Output of a DFT surrogate for known or invented materials (not simulated directly):

At the ML-r2SCAN+rVV10 with HSE06 band edges level, the ScAl3N4 (010) [wurtzite (11-20)]/RbI (100) heterojunction shows an E_v(film) - E_v(substrate) of 0.51 eV.
At the ML-r2SCAN+rVV10 with HSE06 band edges level, I4/mmm BaO2(001) on Fd-3m Ge(111) shows an E_v(film) - E_v(substrate) of -1.50 eV.
According to ML-r2SCAN+rVV10 with HSE06 band edges, the TlF (100)/InVO4 (011) heterojunction has an E_v(film) - E_v(substrate) of 2.14 eV.
At the ML-r2SCAN+rVV10 with HSE06 band edges level, the OsP2 (010)/Ba2ZnN2 (001) heterojunction shows an E_v(film) - E_v(substrate) of -0.89 eV.
According to ML-r2SCAN+rVV10 with HSE06 band edges, the Mg2Si (111)/InAs (110) heterojunction has an E_v(film) - E_v(substrate) of 0.34 eV.
According to ML-r2SCAN+rVV10 with HSE06 band edges, the La2Zr2O7 (110)/Ba3SiO5 (112) heterojunction has an E_v(film) - E_v(substrate) of -1.60 eV.
At the ML-r2SCAN+rVV10 with HSE06 band edges level, Pm-3m SrMnO3(100) on Cmc21 Si2N2O(010) shows an E_v(film) - E_v(substrate) of -0.17 eV.
At the ML-r2SCAN+rVV10 with HSE06 band edges level, Fm-3m Cs2ZrCl6(111) on I-42d CuInSe2(101) shows an E_v(film) - E_v(substrate) of -2.52 eV.
At the ML-r2SCAN+rVV10 with HSE06 band edges level, the CaO2 (001)/YNbO4 (010) heterojunction shows an E_v(film) - E_v(substrate) of 1.54 eV.
At the ML-r2SCAN+rVV10 with HSE06 band edges level, the KCl (100)/monoclinic BiVO4 (110) heterojunction shows an E_v(film) - E_v(substrate) of -0.78 eV.
At the ML-r2SCAN+rVV10 with HSE06 band edges level, the BaSrTi2O6 (100) [perovskite (110)]/RbNdO2 (10-14) heterojunction (remark: 4f levels left out) shows an E_v(film) - E_v(substrate) of -0.57 eV.
At the ML-r2SCAN+rVV10 with HSE06 band edges level, the Ca2Pt3O8 (0001)/WSe2 (0001) heterojunction shows an E_v(film) - E_v(substrate) of -0.09 eV.
According to ML-r2SCAN+rVV10 with HSE06 band edges, R-3m CuGaO2(01-12) on Fd-3m Ge(100) has an E_v(film) - E_v(substrate) of -1.63 eV.
According to ML-r2SCAN+rVV10 with HSE06 band edges, the KTaO3 (110)/cubic LaAlO3 (110) heterojunction has an E_v(film) - E_v(substrate) of -0.12 eV.
According to ML-r2SCAN+rVV10 with HSE06 band edges, the Te2O5 (100)/ZnSe (111)B heterojunction, fit 2 has an E_v(film) - E_v(substrate) of -2.03 eV.
According to ML-r2SCAN+rVV10 with HSE06 band edges, P41212 MgAs4(100) on Pbca PdSe2(001) has an E_v(film) - E_v(substrate) of -0.08 eV.
At the ML-r2SCAN+rVV10 with HSE06 band edges level, F-43m AlP(110) on P4/nmm PrOBr(001) (remark: 4f levels left out) shows an E_v(film) - E_v(substrate) of 1.51 eV.
According to ML-r2SCAN+rVV10 with HSE06 band edges, the Li2S (110)/ZnAl2Se4 (001) heterojunction, fit 2 has an E_v(film) - E_v(substrate) of -0.80 eV.
At the ML-r2SCAN+rVV10 with HSE06 band edges level, the Gd3NbO7 (111)/orthorhombic CaSnO3 (010) heterojunction (remark: 4f levels left out) shows an E_v(film) - E_v(substrate) of 0.63 eV.
According to ML-r2SCAN+rVV10 with HSE06 band edges, the K2PtS2 (011)/PbS (110) heterojunction has an E_v(film) - E_v(substrate) of -0.27 eV.
At the ML-r2SCAN+rVV10 with HSE06 band edges level, the RbHoS2 (0001)/BeSiN2 (010) heterojunction (remark: 4f levels left out) shows an E_v(film) - E_v(substrate) of 4.33 eV.
At the ML-r2SCAN+rVV10 with HSE06 band edges level, F-43m SiGe(110) on Fd-3m Ge(100) shows an E_v(film) - E_v(substrate) of -0.32 eV.
At the ML-r2SCAN+rVV10 with HSE06 band edges level, I41/amd HfSiO4(110) on P42/mnm SnO2(100) shows an E_v(film) - E_v(substrate) of -0.20 eV.
At the ML-r2SCAN+rVV10 with HSE06 band edges level, the IrP3 (100)/Ag2SO4 (011) heterojunction shows an E_v(film) - E_v(substrate) of 2.30 eV.